YGa12TePd9Rh (space group Pmmm) / ML-DFT-r2SCAN / volume per atom: 16.4 Å³ per atom
Li2Mn3Zn6Au2 (space group #65) / ML-DFT-r2SCAN / volume-normalized absorption cross section of a small nanosphere in water (400–700 nm): 18.0 μm²/μm³